Rough figures, taken from calculations and perturbed at random.

What does approximate DFT (r2SCAN) give for the upper bound for the barrier height of long-range 3-D migration of diffusion of zinc-site calcium via zinc vacancies in hexagonal ZnO (zinc oxide) (P6$_{3}$mc, #186, wurtzite, doubly negative)? 1.47 eV.
Checked the approximate DFT (r2SCAN) upper bound for the barrier height of long-range 3-D migration for migration of the zinc interstitial in monoclinic ZrO$_{2}$ (zirconia) (P2$_{1}$/c, #14, monoclinic, net charge 0) and got 2.7 eV.
Estimated upper bound for the barrier height of long-range 3-D migration for K migration by the interstitial mechanism in AlN (P63mc, wurtzite, charge +1) (remark: r2SCAN's barrier changed by +0.34 eV from the smaller supercell to the larger, so it may not be converged in the cell's size) (approximate DFT (r2SCAN)): 3.4 eV.
System: diffusion of arsenic-site tellurium via arsenic vacancies in tetragonal InGaAs$_{2}$ (P$\bar{4}$m2, #115, ordered zinc-blende, doubly positive) (remark: The guest and the vacancy have formal charges of one sign, so they may repel, and be kept together only by the definition; In r2SCAN, at the highest saddle, a mostly filled level lies 0.22 eV above the host's conduction edge, so with that method's gap the defect may not hold this charge there); functional: approximate DFT (r2SCAN); upper bound for the barrier height of long-range 3-D migration: 2.78 eV.
With approximate DFT (r2SCAN), the upper bound for the barrier height of long-range 3-D migration for diffusion of oxygen-site fluorine via oxygen vacancies in hexagonal BeO (beryllium oxide) (P6$_{3}$mc, #186, wurtzite, singly positive) (remark: At the highest saddle the closed shell isn't the lowest electronic state) is about 5.6 eV.
We consider migration of the argon interstitial in tetragonal SrTiO$_{3}$ (strontium titanate) (I4/mcm, #140, tetragonal, net charge 0), for which the approximate DFT (r2SCAN) upper bound for the barrier height of long-range 3-D migration is 1.1 eV.
Result for He migration by the interstitial mechanism in ZrO2 (P21/c, monoclinic, charge 0), approximate DFT (r2SCAN) level, upper bound for the barrier height of long-range 3-D migration: 3.10 eV.
With exchange and correlation described by approximate DFT (r2SCAN), the upper bound for the barrier height of long-range 3-D migration for migration of the molybdenum interstitial in trigonal La$_{2}$O$_{3}$ (lanthanum oxide) (P$\bar{3}$m1, #164, hexagonal, doubly positive) (remark: The lowest form's or the saddle's largest moves, in the smaller cell and then in HSE06, add up to over 0.8 Å, so HSE06's value is less sure; If the spin changes on the way, to 2 unpaired electrons, the barrier in r2SCAN could be as low as 2.43 eV; If the spin changes on the way, to 2 unpaired electrons, the barrier in HSE06 could be as low as 2.43 eV) is about 3.93 eV.
The value we adopt for the approximate DFT (r2SCAN) upper bound for the barrier height of long-range 3-D migration of diffusion of titanium-site gold via titanium vacancies in hexagonal Ti (titanium) (P6$_{3}$/mmc, #194, hcp) is 0.83 eV.
The approximate DFT (r2SCAN) result for the diffusion barrier in the (1 0 0) plane (upper limit) of migration of the molybdenum interstitial in monoclinic Ga$_{2}$O$_{3}$ (gallium oxide) (C2/m, #12, β-phase, doubly positive, unpaired electrons: 2) (remark: In r2SCAN a form with the displaced host atom further from the guest, or the host further rearranged, lies up to 0.3 eV below the lowest compact form) is about 1.5 eV.
The approximate DFT (r2SCAN) upper bound for the barrier height of long-range 3-D migration for diffusion of zinc-site lithium via zinc vacancies in hexagonal ZnO (zinc oxide) (P6$_{3}$mc, #186, wurtzite, triply negative) (remark: The guest and the vacancy have formal charges of one sign, so they may repel, and be kept together only by the definition) is about 1.58 eV.
